Surrogate-model predictions

α-quartz germanium(IV) oxide (No. 152), pair made of an oxygen-on-germanium antisite and zirconium at the germanium position by estimated HSE06 hybrid DFT => association energy (O_Ge′′ + Zr_Ge× ⇌ (O_Ge-Zr_Ge)′′, positive means attraction) 1.17 eV
wurtzite GaN (P63mc), Li on Ga's site next to interstitial C by ML-predicted HSE06 hybrid DFT => association energy (Li_Ga′′ + C_i• ⇌ (Li_Ga-C_i)′, positive means attraction) 2.36 eV